The numbers that follow are not calculations or measurements: all are machine-learned estimates of what the specified method would give. Some random noise has been added.

Note on a vacant site bordered by one N in substitutional positions in germanium after capturing the H_i defect: attachment energy (one extra neutral interstitial joining a neutral cluster, positive if bound) with ML-HSE06 is 2.4 eV.
If you need the segregation energy per dopant atom for a substitutional In atom at the boundary between Si(111) and a film of Li (remark: an idealized interface), ML-r2SCAN gives -1.8 eV.
For reference, the ML-HSE06 defect binding energy (pair and separate parts all uncharged, positive means bound) for Se occupying one O site as a nearest neighbour of an extra Zr atom between lattice sites in bixbyite In2O3 is -0.5 eV.
We consider a single N interstitial immediately neighbouring substitutional Re on the Hf site in HfO2 (Pca21) (remark: all defects neutral), for which the ML-HSE06 pairwise binding energy is 2.37 eV.
The ML-HSE06 functional places the neutral-pair binding energy (positive when the pair is more stable than its separate neutral parts) for the first-neighbour pair formed by one W atom in place of a host Si atom and a single Br atom replacing Si in SiGe at about 1.6 eV.
What does ML-HSE06 give for the pairwise binding energy of Al at an interstitial site as a nearest neighbour of the Sr_C substitutional defect in diamond (remark: all defects neutral)? about 6.2 eV.
Within ML-HSE06, the complex binding energy (sum of the two neutral formation energies minus that of the neutral pair) for the Sc_N substitutional defect adjacent to a single S interstitial in Si2N2O (Cmc21) comes to 4.3 eV.
